Estimated by a model fitted to DFT

| formula | method | interface separation energy [J/m2] |
|---|---|---|
| P4/nmm LaOF(001) on I-42d ZnSnAs2(100) | ML-estimated r2SCAN+rVV10 | 0.9 |
| cubic LuIr₂(111) deposited on cubic titanium carbide (100) | ML-estimated r2SCAN+rVV10 | 3 |
| Fd-3m NdMg2(110) on Fddd TiSi2(010) | ML-estimated r2SCAN+rVV10 | 2.4 |
| Fm-3m VH2(111) on Fm-3m LaMg3(111) | ML-estimated r2SCAN+rVV10 | 1.9 |
| I4mm Pb2ZrTiO6(100) [perovskite (110)] on F-43m BeTe(100) | ML-estimated r2SCAN+rVV10 | 2 |
| hexagonal technetium(101̄1) deposited on cubic yttrium dihydride (110) | ML-estimated r2SCAN+rVV10 | 2.6 |
| tetragonal tantalum phosphide (001) deposited on tetragonal tin(110) | ML-estimated r2SCAN+rVV10 | 3.4 |
| monoclinic Pt₃Si(111̄) deposited on cubic actinium dihydride (111) | ML-estimated r2SCAN+rVV10 | 2.8 |
| cubic tantalum carbide (100) deposited on hexagonal titanium diboride (101̄2) | ML-estimated r2SCAN+rVV10 | 3.4 |
| rhombohedral rhodium trifluoride (0001) deposited on rhombohedral Ba₃P₂O₈(0001) | ML-estimated r2SCAN+rVV10 | 1.5 |
| hexagonal rhenium(0001) deposited on tetragonal yttrium disilicide (101) | ML-estimated r2SCAN+rVV10 | 3.7 |
| monoclinic neodymium disulfide (010) deposited on tetragonal hafnium oxide (001) | ML-estimated r2SCAN+rVV10 | 0.9 |